Q: What does ML-r2SCAN with HSE06 band edges give for a substitutional zirconium impurity at the calcium site in Ca$_3$BaSiS$_6$O$_{24}$ in P-1, No. 2 (in the growth regime where the defect forms most readily) (remark: further charges may be stable)?
A: The formation energy with the Fermi level at midgap is 2.76 eV.

Q: What does an ML model of the study of a defect (r2SCAN+rVV10, against HSE06's band edges) give for a magnesium interstitial in GeAsSe in Pnna, No. 52 (remark: further charges may be stable)?
A: The formation energy of the defect with the Fermi level at mid-gap, under growth conditions that favour it is 1.91 eV.

Task: estimate the ML-r2SCAN+rVV10 with HSE06 band edges result for a sulfur interstitial in indium(III) arsenide in F-43m, No. 216 (in the growth regime where the defect forms most readily) (remark: further charges may be stable).
Answer: formation energy with the Fermi level at midgap 1.88 eV

Q: What does ML-r2SCAN with HSE06 band edges give for a substitutional tungsten impurity at the tantalum site in tantalum(V) oxide in I-4, No. 82 (in the growth regime where the defect forms most readily) (remark: further charges may be stable)?
A: The formation energy with the Fermi level at midgap is 0.03 eV.

Q: What does an ML model of the study of a defect (r2SCAN+rVV10, against HSE06's band edges) give for interstitial H in Sn2O3 in R-3 (remark: further charges may be stable)?
A: The formation energy of the defect with the Fermi level at mid-gap, under growth conditions that favour it is 1.55 eV.

Task: estimate the ML model of the study of a defect (r2SCAN, against HSE06's band edges) result for a substitutional tungsten impurity at the tantalum site in scandium tantalate in P2/c, No. 13 (remark: further charges may be stable).
Answer: formation energy of the defect with the Fermi level at mid-gap, under growth conditions that favour it -0.57 eV

Q: What does ML-r2SCAN with HSE06 band edges give for a sulfur interstitial in Mg$_2$RaS$_3$ in P-3m1, No. 164 (in the growth regime where the defect forms most readily) (remark: further charges may be stable)?
A: The formation energy with the Fermi level at midgap is 0.94 eV.

Task: estimate the ML-r2SCAN with HSE06 band edges result for a vacancy on the sulfur sublattice in ZnAg$_2$GeS$_4$ in Pc, No. 7 (in the growth regime where the defect forms most readily) (remark: further charges may be stable).
Answer: formation energy with the Fermi level at midgap 1.49 eV

Task: estimate the ML model of the study of a defect (r2SCAN, against HSE06's band edges, with one trapped carrier's self-interaction removed) result for a substitutional strontium impurity at the calcium site in MgCa$_2$O$_3$ in P-3m1, No. 164 (remark: further charges may be stable).
Answer: formation energy of the defect with the Fermi level at mid-gap, under growth conditions that favour it 0.51 eV

Q: What does ML-r2SCAN+rVV10 with HSE06 band edges give for a cesium antisite on the lithium site in Li$_2$CsSb in P-1, No. 2 (in the growth regime where the defect forms most readily) (remark: further charges may be stable)?
A: The formation energy with the Fermi level at midgap is 0.98 eV.

Task: estimate the ML model of the study of a defect (r2SCAN, against HSE06's band edges) result for a nitrogen interstitial in Al$_2$MgSiN$_4$ in I-42m, No. 121 (remark: further charges may be stable).
Answer: formation energy of the defect with the Fermi level at mid-gap, under growth conditions that favour it 5.48 eV

Q: What does an ML model of the study of a defect (r2SCAN, against HSE06's band edges) give for an aluminum interstitial in Al$_2$CaSe$_4$ in Pnma, No. 62 (remark: further charges may be stable)?
A: The formation energy of the defect with the Fermi level at mid-gap, under growth conditions that favour it is 2.14 eV.